Values estimated by a neural network for possibly hypothetical materials (not calculations).

| Compound | Space group | Method | Remark | Result |
|---|---|---|---|---|
| a-HfSiO4 covered by crystalline RuW, interfacial oxygen 2 nm⁻² | - | ML-r2SCAN | a learned potential made the glass; this method failed a lab check | effective work function of the metal on the dielectric 4.7 eV |
| Y3TlC | Pm-3m | ML-r2SCAN | - | bulk modulus 83 GPa |
| Cu2Ga2ZrCs8Se10 | P2_1/c | ML-r²SCAN+rVV10 | - | effective mass (holes) 12 m_0 |
| niobium nitride (10-12) [P-6m2]/zirconium trisulfide (001) [P2_1/m] | - | ML-r²SCAN+rVV10 with HSE06 band edges | this method failed a lab check | Schottky barrier to the conduction band 0.0 eV |